Machine-learning estimates, not calculations

Calculations on Se on O's site next to interstitial Li in α-quartz SiO2 with ML-estimated HSE06 (remark: shallow levels aren't counted) yield a (+3/+1) level measured from the valence band maximum of 0.15 eV.
With surrogate HSE06, we obtain for In on Si's site next to interstitial Cl in ZrSiO4 in I41/amd a binding energy (positive if they attract) (In_Si(0) + Cl_i(+1) → In_Si–Cl_i(+1)) of 1 eV.